Estimates from a network trained on simulations for known or invented materials (not simulated directly).

ML-DD-RSH-CAM gives substitutional oxygen on the nitrogen site in Sr$_{2}$CN$_{2}$I$_{2}$ in C2/m (remark: further charges may be stable) an E(0/-) - E$_{VBM}$ of 4.12 eV.

ML-r²SCAN+rVV10 predicts that cubic HfRu(110) deposited on rhombohedral Sb$_{2}$Te$_{3}$(0001) (remark: this method failed a lab check) has a W$_{sep}$ of 1.87 J/m2.

ML-r²SCAN+rVV10 gives the Cd$_{2}$ZnSe$_{3}$ (101) surface in Imm2 (from the bulk band edges) an ionization energy of 5.99 eV.

ML-HSE06 with spin–orbit coupling gives Al0.875Ga0.125As0.25Sb0.75/In0.1875Al0.8125As0.5Sb0.5 on GaAs0.1875Sb0.8125(001) (remark: this method failed a lab check) an E$_{c}$(In$_{0.1875}$Al$_{0.8125}$As$_{0.5}$Sb$_{0.5}$) - E$_{c}$(Al$_{0.875}$Ga$_{0.125}$As$_{0.25}$Sb$_{0.75}$) of -0.06 eV.

ML-r²SCAN predicts that a neutral strontium vacancy in Ag$_{5}$In$_{16}$TaSr$_{3}$ in P4/mmm (Sr-rich) has a formation energy E$_{f}$ of 2.61 eV.

ML-r²SCAN+rVV10 predicts that amorphous W$_{25.9}$Ti$_{4.2}$O$_{37}$N$_{32.8}$ (remark: a learned potential made the glass) has a density of 7.61 g/cm³.

ML-r²SCAN+rVV10 with HSE06 band edges gives substitutional barium on the cesium site in CoCsS in Pnma (under the most favorable growth conditions for the defect) (remark: further charges may be stable) a formation energy with the Fermi level at midgap of 0.96 eV.

ML-r²SCAN with HSE06's shift predicts that amorphous Ca41Si36Sn23 oxide (remark: a learned potential made the glass; this method failed a lab check) has an estimated Tauc gap energy E$_{T}$ of 4.38 eV.

ML-r²SCAN+rVV10 gives the Al$_{2}$Rh$_{3}$S$_{2}$ (0001) surface in R-3m a WF of 5.32 eV.

ML-r²SCAN gives a neutral barium vacancy in TiBaO$_{3}$ in Pnma (Ba-rich) a formation energy E$_{f}$ of 9.60 eV.

ML-r²SCAN gives GaMn$_{7}$Ti$_{3}$Zr$_{2}$N$_{5}$ in P2$_{1}$/m a B$_{0}$ of 139 GPa.

ML-HSE predicts that Ag$_{2}$Y$_{2}$CaO$_{5}$ in R-3m has an ε$_{∞}$ of 3.95.

an ML model of the study of adsorption in HSE06+D4 (starting from r²SCAN's structures) predicts that the Cu$_{4}$V$_{3}$ (105) surface in I4/mmm has a ΔE$_{ads}$(CO) at the HSE06-D4 level of -2.64 eV.

ML-r²SCAN+rVV10 predicts that Ti$_{2}$Cs$_{2}$S$_{9}$ in R3 has a B$_{0}$ of 20.8 GPa.

ML-r²SCAN predicts that the Ba$_{10}$As$_{2}$Te$_{7}$ (010) surface in P-1 has an ionization energy of 3.64 eV.

ML-r²SCAN predicts that the PtGdCeK (0001) surface in P3m1 has an E$_{surf}$ of 0.18 J/m2.

ML-r²SCAN gives the Ta$_{3}$Sc$_{2}$C (100) surface in P2$_{1}$/c a WF of 3.45 eV.

ML-r²SCAN gives Zn$_{4}$Ga$_{2}$Ge$_{3}$Au$_{3}$ in Pmmn a ΔH$_{f}$ of -0.06 eV atom⁻¹.

ML-r²SCAN predicts that amorphous Si70Al30 oxynitride with 22% N (remark: a learned potential made the glass) has an estimated band gap (tail states included) of 3.90 eV.

ML-r²SCAN predicts that amorphous Hf$_{28.4}$Y$_{8}$O$_{53.5}$N$_{10.2}$ (remark: a learned potential made the glass) has a static dielectric constant of 20.9.

ML-r²SCAN+rVV10 gives the Al(001)/rutile-structured MgF$_{2}$(101) interface (remark: this method failed a lab check) a W$_{sep}$ of 0.37 J/m2.

ML-r²SCAN predicts that K$_{2}$Rb(SO$_{4}$)$_{2}$·H$_{2}$O in P2$_{1}$/m has an estimated band gap of 3.90 eV.

ML-r²SCAN gives the Sn–a-ZrO$_{2}$ interface, with 4.5 interfacial O atoms per nm² (remark: a learned potential made the glass; this method failed a lab check) a metal gate effective work function of 4.54 eV.

ML-r²SCAN+rVV10 gives Mo and Nb on each other's sites in Nb2GaGe2Mo3 in Cm (charge: 0) an energy cost of swapping two nearby atoms of -0.15 eV.